# Learned estimates of DFT results for possibly hypothetical materials (not simulated directly)

* film of cubic CdS(100) on tetragonal ZnGa2Te4(100): ML-r²SCAN+rVV10 closest atomic contact across the interface 2.26 angstrom
* Fm-3m CaS(100) on P63/mmc MoTe2(0001): ML-r²SCAN+rVV10 closest atomic contact across the interface 3.58 angstrom
* film of rhombohedral Y2C(0001) on orthorhombic SrBi2Ta2O9(100): ML-r²SCAN+rVV10 closest atomic contact across the interface 2.17 angstrom
* film of hexagonal TiSe(10-10) on cubic BAs(110): ML-r²SCAN+rVV10 closest atomic contact across the interface 2.11 angstrom
* C2/m As2Te3(001) on Pm-3m Ca3SnO(110): ML-r²SCAN+rVV10 closest atomic contact across the interface 2.70 angstrom
* film of tetragonal In(101) on tetragonal CuGaS2(110): ML-r²SCAN+rVV10 closest atomic contact across the interface 2.62 angstrom
* film of orthorhombic CaTiO3(010) on rhombohedral InF3(01-12): ML-r²SCAN+rVV10 closest atomic contact across the interface 1.97 angstrom
* film of tetragonal HfSiO4(100) on trigonal SrMg2As2(10-11): ML-r²SCAN+rVV10 closest atomic contact across the interface 1.95 angstrom
* film of cubic Cu(110) on cubic CsAu(110), lattice match 3: ML-r²SCAN+rVV10 closest atomic contact across the interface 2.49 angstrom
* film of hexagonal Tb(0001) on cubic K2Te(111): ML-r²SCAN+rVV10 closest atomic contact across the interface 3.27 angstrom
* film of cubic LaS(100) on monoclinic Ni3Sn4(100): ML-r²SCAN+rVV10 closest atomic contact across the interface 2.20 angstrom
* film of cubic BAs(110) on hexagonal ZnO(11-20): ML-r²SCAN+rVV10 closest atomic contact across the interface 1.40 angstrom
* Fm-3m LaS(100) on Pcca BiGaO3(010): ML-r²SCAN+rVV10 closest atomic contact across the interface 2.35 angstrom
* film of cubic RbI(110) on orthorhombic PtGe(001): ML-r²SCAN+rVV10 closest atomic contact across the interface 2.89 angstrom
* film of hexagonal K3P(0001) on cubic Ir(111): ML-r²SCAN+rVV10 closest atomic contact across the interface 2.88 angstrom
* film of tetragonal TiAl(110) on cubic K2O(111): ML-r²SCAN+rVV10 closest atomic contact across the interface 3.39 angstrom